Within ML-HSE06+D3, Sb6Se7S2 (space group P4/nbm) is found to have a formation energy from the elements of -0.2 eV/atom.
The (11-1) surface of Ag2MgSiTe3S (space group Cm) was studied in ML-r²SCAN, where its γ_surf equals 0.3 J/m^2.